These calculated values have been blurred a little, so none is exact

According to approximate HSE06, Hf on Al's site next to La on Al's site in α-Al2O3 has an energy gain upon Hf_Al(0) + La_Al(0) → Hf_Al–La_Al(0) of 0.28 eV.
At the approximate HSE06 level, the N_P substitutional defect in the first coordination shell of Zn substituting for Ga in zinc-blende GaP (F-43m) shows a binding energy of the complex formed via N_P(0) + Zn_Ga(-1) → N_P–Zn_Ga(-1) of 0.03 eV.
According to approximate HSE06, a vacancy on the In sublattice adjacent to Li on the Zn sublattice in InGaZnO4 (P2/m) (an ordered alloy) (remark: Li_Zn–v_In(-4) may not be converged; Li_Zn–v_In can rearrange into a lower defect) has a binding energy for Li_Zn(-1) + v_In(-3) → Li_Zn–v_In(-4) of -1.1 eV.
According to approximate HSE06, the In_Ga-Mg_Ga complex in β-Ga2O3 (C2/m) has a binding energy (positive if they attract) (Fermi level at mid-gap) of -0.01 eV.
At the approximate HSE06 level, Be at a B site paired with a H interstitial in h-BN (P63/mmc) shows a binding energy (positive if they attract) (Fermi level at mid-gap) of 2.35 eV.
At the approximate HSE06 level, Bi on Ge's site next to a vacancy of Ge in diamond-cubic Ge (Fd-3m) shows a binding energy at E_F = the conduction band's bottom of 2.03 eV.
According to approximate HSE06, C on Si's site next to interstitial Na in α-quartz SiO2 (remark: C_Si–Na_i can rearrange into a lower defect) has a binding energy (Fermi level at the valence band's top) of -0.39 eV.
At the approximate HSE06 level, Al occupying one Ge site adjacent to an extra H atom between lattice sites in alpha-quartz GeO2 (remark: the host may rearrange around H_i(-1)) shows a binding energy (Fermi level at the conduction band's bottom) of -0.02 eV.
According to approximate HSE06, the Ga_In-W_In pair in bixbyite In2O3 (Ia-3) has a stabilization energy of the pair in Ga_In(0) + W_In(+3) → Ga_In–W_In(+3) of 0.26 eV.
According to approximate HSE06, As on Ga's site next to Si on Ga's site in zinc-blende GaAs has a binding energy, neutral complex from neutral partners of 0.36 eV.
At the approximate HSE06 level, zirconium substituting for hafnium next to a copper interstitial in monoclinic HfO2 (P21/c) shows a binding energy (attraction positive) for Zr_Hf(0) + Cu_i(+3) → Zr_Hf–Cu_i(+3) of 0.02 eV.
According to approximate HSE06, Nb at a W site paired with the W vacancy in bulk 2H-WSe2 has a binding energy (positive if they attract) (Nb_W(-1) + v_W(-1) → Nb_W–v_W(-2)) of -0.02 eV.
At the approximate HSE06 level, the nearest-neighbour pair of the Li_Zn substitutional defect and the In_Zn substitutional defect in sphalerite ZnSe shows a complex binding energy for total charge 0 of 0.65 eV.
At the approximate HSE06 level, a single Hf atom replacing Al next to the Sr_La substitutional defect in rhombohedral LaAlO3 (R-3c) shows an equilibrium binding energy at the valence band's top of -0.03 eV.
According to approximate HSE06, In on Si's site next to a vacancy of Si in diamond cubic Si (Fd-3m) has a binding energy (positive if they attract) (Fermi level at the valence band's top) of 3.04 eV.
At the approximate HSE06 level, the Y-on-Hf substitution immediately neighbouring substitutional Al on the Hf site in HfZrO4 (Pc) (an ordered alloy) (remark: the host may rearrange around Al_Hf–Y_Hf(0)) shows a charge-neutral pair binding energy of 1.35 eV.
According to approximate HSE06, Be on Al's site next to a vacancy of Al in 2H-AlN (remark: Be_Al–v_Al(+1) can rearrange into a lower defect; the host may rearrange around Be_Al–v_Al(+1); Be_Al–v_Al can rearrange into a lower defect; v_Al can rearrange into a lower defect) has a binding energy (positive if they attract) (Be_Al(0) + v_Al(+1) → Be_Al–v_Al(+1)) of 1.39 eV.
According to approximate HSE06, the 1NN complex of a vacancy on the F sublattice with substitutional Y on the Ca site in cubic CaF2 has an energy lowering upon pairing, Y_Ca(0) + v_F(-1) → Y_Ca–v_F(-1) of 0.56 eV.
According to approximate HSE06, the nearest-neighbour configuration of La at a site normally held by Hf and Ti occupying one Hf site in hafnon (HfSiO4) has a binding energy (positive if they attract) (La_Hf(0) + Ti_Hf(0) → La_Hf–Ti_Hf(0)) of 0.78 eV.
At the approximate HSE06 level, a P atom occupying a Te site paired with a vacant Te site in sphalerite-type CdTe shows a neutral binding energy of 1.64 eV.
At the approximate HSE06 level, a C interstitial beside P substituting for C in 4H-SiC (remark: P_C–C_i(+3) has rearranged away from the named sites) shows a charge-conserving binding energy for P_C(+1) + C_i(+2) → P_C–C_i(+3) of -0.54 eV.
According to approximate HSE06, the Be_C-N_C pair in diamond (C) has a binding energy (Fermi level at mid-gap) of 4.06 eV.
According to approximate HSE06, the 1NN complex of a single Si atom replacing Zr with one Si atom in place of a host Zr atom in monoclinic ZrO2 has a reaction energy gain for Si_Zr(0) + Si_Zr(+1) → Si_Zr–Si_Zr(+1) of 0.61 eV.
According to approximate HSE06, a complex of Hf on the Si site and a N vacancy in β-Si3N4 has a binding energy of the pair in charge state -1 of 2.11 eV.